Approximate values: calculated results with some random noise added.

We consider interstitial Be (Be_i) diffusion in wurtzite AlN (P63mc, +2 charge state) (remark: The lowest form's or the saddle's largest moves, in the smaller cell and then in HSE06, add up to over 0.8 Å, so HSE06's value is less sure), for which the approximate HSE06 migration barrier within the (0 0 1) plane is 0.82 eV.
Turning to Cd substituting for Al, Ga or In at the In0.5Al0.5P/In0.5Ga0.5P(001) interface (0.78×10¹⁴ cm⁻²), the approximate r2SCAN impurity segregation energy (interface minus bulk In0.5Ga0.5P) amounts to 0.1 eV.
The approximate r2SCAN result for the segregation energy at the most favorable site of Mg in Ni at 600 K is about -0.4 eV.
The predicted VBO (LaAl0.75Y0.25O3 relative to CaHf0.25Sn0.75O3) for a LaAlxY1−xO3 (x = 0.75)/CaHfxSn1−xO3 (x = 0.25) heterostructure (substrate: SrTiO3(001)), using approximate dielectric-dependent hybrid with spin–orbit coupling, is about 0.5 eV.
For a N_O-Cu_i pair in alpha-quartz SiO2, we find the approximate HSE06 E_bind (energy cost of separating the pair) for neutral pair from neutral constituents to be 5.03 eV.
Estimated Schottky barrier Φp for the AlGaN2(10-10)–PdGa interface (remark: this method failed its lab check) (approximate r²SCAN with HSE06 band edges): about 1.96 eV.
Checked the approximate r2SCAN segregation energy at the most favorable site for Pt alloyed with Se (T = 750 K) and got -1.38 eV.
With the approximate r2SCAN functional, the energy at the substitutional site in the seventh Ge atomic layer relative to the main interface site for the GaAs/Ge(001) heterojunction with Zn replacing an interfacial Ge atom (1.55×10¹⁴ cm⁻²) works out to 0.60 eV.
The entry for a B_Si-v_N pair in sinoite (Si2N2O) (remark: B_Si–v_N can rearrange into a lower defect; v_N(0) can rearrange into a lower defect; v_N can rearrange into a lower defect) records the approximate HSE06 E_bind (energy cost of separating the pair) for neutral pair from neutral constituents as about 5.07 eV.
For diffusion of Ti-site Au via Ti vacancies in hcp Ti (P63/mmc), the activation energy for diffusion (Ea) expected from approximate r2SCAN is about 2.4 eV.
For reference, the approximate PBE0 E_bind (energy cost of separating the pair) for (v_Be-v_O)[+1] formed from v_Be[−1] + v_O[+2] for a v_Be-v_O pair in wurtzite BeO is about 2.83 eV.
